Estimates for ideal, clean interfaces

film of CdSnAs2(100) (I-42d) on SnSe(010) (Cmcm) by estimated r2SCAN+rVV10 => work of separation W_sep 0.27 J/m^2
film of WN(0001) (P-6m2) on ZnF2(100) (P4_2/mnm) by estimated r2SCAN+rVV10 (remark: this method failed a lab check: work of separation) => work of separation W_sep 1.79 J/m^2
I4/mcm CoSn2(100) on P-62m Pd2Si(0001) by estimated r2SCAN+rVV10 => work of separation W_sep 2.37 J/m^2
Fm-3m Yb(100) on I4/mmm Ba2HfS4(001) by estimated r2SCAN+rVV10 (remark: this method failed a lab check: work of separation) => work of separation W_sep 0.79 J/m^2
Pm-3m TmMg(110) on P63/mmc Mg(0001) by estimated r2SCAN+rVV10 => work of separation W_sep 1.67 J/m^2
film of V3Sb(110) (Pm-3n) on NaInSe2(10-14) (R-3m) by estimated r2SCAN+rVV10 (remark: this method failed a lab check: work of separation) => work of separation W_sep 2.72 J/m^2
film of Ba2PbO4(110) (I4/mmm) on RbTmO2(0001) (R-3m) by estimated r2SCAN+rVV10 => work of separation W_sep 0.37 J/m^2
film of ZrRu(110) (Pm-3m) on TaN(10-10) (P-62m) by estimated r2SCAN+rVV10 => work of separation W_sep 4.12 J/m^2